Machine-learning estimates for possibly hypothetical materials

ML-r²SCAN predicts that La6Ge2SbTe3 in Pmn21, #31 has a compression modulus of 55 GPa.

ML-r²SCAN gives Ta3Al2Si4 in C2, #5 a compression modulus of 183 GPa.

ML-r²SCAN predicts that Sc8Ti12MoN20 in C2/m, #12 has a compression modulus of 259 GPa.

ML-r²SCAN gives Ge3O4 in Cmmm, #65 a compression modulus of 99 GPa.